Properties predicted by machine learning for real and hypothetical materials (not first-principles results)

Cu₄Ir₃PtO₁₁ [P222₁] by ML-HSE → estimated band gap E_g 0.68 eV
AlCl₃ (aluminum trichloride) [R3̄c] by ML-G0W0 with spin-orbit coupling → estimated band gap E_g 7.08 eV
NbSe₂ICl₂ [P4₁] by ML-HSE → estimated band gap E_g 1.91 eV
SrLaAgMgO₄ [P1̄] by ML-HSE → estimated band gap E_g 3.70 eV
AlYTe3 [Cm] by ML-HSE → estimated band gap E_g 1.32 eV
KIn₃As₂Te₂ [I4̄m2] by ML-G0W0 with spin-orbit coupling → estimated band gap E_g 0.89 eV
ZnGa₂SiN₄ [Pna2₁] by ML-HSE → estimated band gap E_g 4.08 eV
Ba6Ca3Cd3S8O4 [P21] by ML-HSE → estimated band gap E_g 3.44 eV
CdInPS [Cc] by ML-HSE → estimated band gap E_g 1.59 eV
Bi7YGe8O20 [P3m1] by ML-HSE → estimated band gap E_g 1.82 eV
WSi₃O₂ [C2/c] by ML-HSE → estimated band gap E_g 0.89 eV
YCoF₅ [C2/c] by ML-HSE → estimated band gap E_g 5.10 eV
CsLiZn₂H₆ [C2/c] by ML-HSE → estimated band gap E_g 4.49 eV
LiSr₃YMg₃SeS₇ [Cm] by ML-DD-r2SCANH with spin-orbit coupling → estimated band gap E_g 3.90 eV
Mg₆Zn₇SnTe₇S₇ [R3] by ML-GW (G0W0@r2SCAN) → estimated band gap E_g 2.43 eV
Cu2CoHfO6 [Fm-3m] by ML-HSE → estimated band gap E_g 0.15 eV
Rb6OF4 [Cc] by ML-HSE → estimated band gap E_g 2.60 eV
SrLaAlSnO₆ [F4̄3m] by ML-HSE → estimated band gap E_g 5.28 eV
Zn₃BN₃ [R3m] by ML-HSE → estimated band gap E_g 1.70 eV
Ba₆Te₅Se [C2/m] by ML-HSE → estimated band gap E_g 2.35 eV
CaMgTe₂ [I4̄2d] by ML-HSE → estimated band gap E_g 3.44 eV
Na₁₀Pr₃Ag₅F₂₄ [I4̄m2] by ML-HSE (remark: 4f levels left out) → estimated band gap E_g 4.10 eV
Cs₁₂O₃Cl₅ [P6̄2m] by ML-HSE → estimated band gap E_g 0.00 eV
Ba₃GaSb₃ [Cmce] by ML-GW (G0W0@r2SCAN) → estimated band gap E_g 0.89 eV
Fr₂TlVF₆ [Pm] by ML-HSE → estimated band gap E_g 3.63 eV
La₂ZrO₄Te [P4/mmm] by ML-DD-r2SCANH with spin-orbit coupling → estimated band gap E_g 2.57 eV
Sb₃H₂₂C₆I₂N [P2/c] by ML-HSE → estimated band gap E_g 3.33 eV
LiTl2U2S6 [C2/m] by ML-HSE → estimated band gap E_g 0.55 eV
Ta₁₂VO₃₃ [P3̄m1] by ML-HSE → estimated band gap E_g 0.00 eV
Rb₄ZrS₄ [P4₂/nmc] by ML-HSE → estimated band gap E_g 3.97 eV
Ta₃F₇ [I4/mmm] by ML-HSE → estimated band gap E_g 1.58 eV
HgICl [R3m] by ML-HSE → estimated band gap E_g 2.31 eV